Machine-learning estimates, not calculations

1. Fm-3m YP(100) on Fd-3m SrPd2(100): surrogate r2SCAN+rVV10 work of separation (WoS) 1.79 J/m²
2. R-3m CdCN2(01-12) on a R-3c InF3(01-12) substrate: surrogate r2SCAN+rVV10 work of separation (WoS) 0.78 J/m²